Learned estimates of DFT results.

ML-r2SCAN+rVV10 gives Bi4AgBa12Sb4As2 (P-1, no. 2) a shear modulus μ of 15 GPa.